Surrogate-model predictions

Within ML-estimated r²SCAN+rVV10, YAg(111)/BaAg₅(0001) is found to have a work of separation W_sep of 2.2 J/m2. Li₂Te(111)/Ba₂ZnN₂(101) was studied in ML-estimated r²SCAN+rVV10, where its work of separation W_sep equals 0.8 J/m2. Within ML-estimated r²SCAN+rVV10, AuSn(101̄0)/IrO₂(110) is found to have a work of separation W_sep of 1.6 J/m2. Within ML-estimated r²SCAN+rVV10, YbPd(110)/Ag(100) is found to have a work of separation W_sep of 2.3 J/m2. perovskite CaSnO₃(001)/ErNiSb(110) was studied in ML-estimated r²SCAN+rVV10, where its work of separation W_sep equals 2 J/m2. Fm-3m RbBr(100) on Cmcm SnSe(010) was studied in ML-estimated r²SCAN+rVV10, where its work of separation W_sep equals 0.2 J/m2. Within ML-estimated r²SCAN+rVV10, P-6m2 TaN(11-20) on R-3c Ni3C(01-12) is found to have a work of separation W_sep of 4 J/m2. TiSb₂(101)/PrHg(111) was studied in ML-estimated r²SCAN+rVV10, where its work of separation W_sep equals 2.1 J/m2. Within ML-estimated r²SCAN+rVV10, the LaGaO₃(010) (orthorhombic perovskite type)–Ce(111) interface (remark: this method failed a lab check: a work of adhesion's change between two substrates) is found to have a work of separation W_sep of 3.9 J/m2. Within ML-estimated r²SCAN+rVV10, CaHI(001)/Cu₂HgGeS₄(001) is found to have a work of separation W_sep of 0.3 J/m2. Within ML-estimated r²SCAN+rVV10, V₂GaC(0001)/α-W(110) is found to have a work of separation W_sep of 6.1 J/m2. Fm-3m YH2(111) on P21/m PbTi3O7(001) was studied in ML-estimated r²SCAN+rVV10 (remark: this method failed a lab check: work of separation), where its work of separation W_sep equals 2.3 J/m2. Within ML-estimated r²SCAN+rVV10, YAlO₃(100)/HfSe₃(001) is found to have a work of separation W_sep of 0.5 J/m2. Ti₃AlC₂(0001)/IrGe₄(101̄0) was studied in ML-estimated r²SCAN+rVV10, where its work of separation W_sep equals 3.9 J/m2. Fe₃O₄(100)/PtCoO₂(0001) was studied in ML-estimated r²SCAN+rVV10, where its work of separation W_sep equals 3.3 J/m2. TmIn₃(110)/Pd₃Te₂(010) was studied in ML-estimated r²SCAN+rVV10, where its work of separation W_sep equals 2.3 J/m2. Within ML-estimated r²SCAN+rVV10, HgIn(011̄2)/α-W(100) is found to have a work of separation W_sep of 2.9 J/m2. Within ML-estimated r²SCAN+rVV10, CuAl(001)/AlAs(100) (remark: this method failed a lab check: work of separation) is found to have a work of separation W_sep of 1.8 J/m2. ErNiSb(110)/B₆P(101̄1) was studied in ML-estimated r²SCAN+rVV10, where its work of separation W_sep equals 3 J/m2. Within ML-estimated r²SCAN+rVV10, the Ti₅Si₃(101̄0) (Mn5Si3 type)–Li(110) interface (remark: this method has passed no lab check, and failed one on pairs that react) is found to have a work of separation W_sep of 2 J/m2. Within ML-estimated r²SCAN+rVV10, ZrTe(101̄1)/Ta₂C(011̄1) is found to have a work of separation W_sep of 2.7 J/m2. GdInO₃(101̄0)/PbS(100) was studied in ML-estimated r²SCAN+rVV10, where its work of separation W_sep equals 0.7 J/m2. Fm-3m Pt(100) on R-3 Pd20Te7(01-12) was studied in ML-estimated r²SCAN+rVV10, where its work of separation W_sep equals 3.1 J/m2. Hf(0001) on Y2SiO5(001) (X2 oxyorthosilicate structure) was studied in ML-estimated r²SCAN+rVV10 (remark: this method failed a lab check: a work of adhesion's change between two substrates), where its work of separation W_sep equals 1.8 J/m2.